Surrogate-model predictions

ML-predicted r2SCAN+rVV10 predicts that I4/mcm Hf2Si(001) on Pm-3m AuZn(110) has an ideal work of separation of 3.72 J/m^2.
ML-predicted r2SCAN+rVV10 predicts that rutile IrO2(101) on a cubic YIr2(111) substrate has an ideal work of separation of 4.59 J/m^2.